Estimates, from a fitted model

Columns: ML-estimated Debye temperature [kelvins]; ML-estimated highest Raman-active frequency [cm⁻¹]; ML-estimated Knoop hardness [GPa]; ML-estimated formation enthalpy [eV atom⁻¹]; ML-estimated volume per atom [Å³/atom]
RuGe2 is 440 311 7.3 -0.27 15.29
Sc0.6Lu0.4AuSn intermetallic is 280 200 4.53 -0.85 22.6
Cs6Mg2Zn3H16 is 210 1475 2.11 -0.31 18.68
strontium gallium aluminum germanide SrGa0.56Al0.44Ge is 280 333 3.54 -0.56 25.0
praseodymium platinum oxide Pr2Pt2O7 is 410 652 11.1 -2.17 12.84
La3Ni3Bi4 intermetallic is 200 178 3.26 -0.74 24.7
Fe0.87Co0.13 intermetallic is 450 311 2.52 -0.02 11.82
Ru5Ga13 intermetallic is 370 301 5.9 -0.37 16.92
LiC3O3 is 380 1936 3.30 -1.01 11.03
MgTm4Ir intermetallic is 200 223 3.24 -0.49 25.2
barium yttrium nickel oxide BaYNiO4 is 370 643 8.1 -2.72 13.39
tetragonal Sr2Cd2CoAs2O2 [I4/mmm] is 220 430 3.85 -1.35 18.85
nickel antimonide NiSb6 is 220 197 2.39 -0.08 25.8
Zr2Cu6Co21 is 400 316 5.00 -0.08 11.96
Pd3.8Si0.2B is 290 557 6.4 -0.32 12.84
Ca3GeS0.8O0.2 is 370 348 3.75 -1.42 24.9
LaSi2Ir3 is 380 409 11.5 -0.95 16.57
InSe0.92O0.08 is 180 314 1.63 -0.64 27.6
Eu11Pd4Sn9 is 200 164 2.59 -0.88 28.6
scandium silver sulfide ScAgS2 is 260 342 1.93 -1.43 19.86
RbBi is 110 125 0.63 -0.44 43.5
Ba0.42Sc4Sb11Ge is 250 228 3.54 -0.61 25.3
barium europium antimonide BaEu2Sb2 is 180 131 1.90 -1.30 38.0
TeAl13 is 400 331 2.66 -0.09 18.37